Properties predicted by machine learning

formula & symmetry & method & ionic permittivity \\
\hline
trigonal NiAl$_{2}$Si$_{2}$O$_{8}$ & P$\bar{3}$ & ML-r2SCAN & 3.06 \\
Cd4TeSe2O & I-42m & ML-r2SCAN & 5.0 \\
monoclinic BaSc$_{6}$Ga$_{14}$Sb$_{2}$O$_{36}$ & P2$_{1}$ & ML-r2SCAN & 10.2 \\
hexagonal La$_{3}$AuMnSe$_{7}$ & P6$_{3}$ & ML-r2SCAN & 11.8 \\
monoclinic Bi$_{2}$Pd(SeO$_{3}$)$_{4}$ & P2$_{1}$/c & ML-r2SCAN & 12.4 \\
spinel CoRh$_{2}$O$_{4}$ & - & ML-r2SCAN+U and HSE06 & 3.55 \\
rhombohedral Al$_{2}$Te$_{3}$ & R$\bar{3}$c & ML-r2SCAN and r2SCAN+rVV10 & 8.1 \\
triclinic CuRuCl$_{6}$ & P$\bar{1}$ & ML-PBEsol+U & 1.94 \\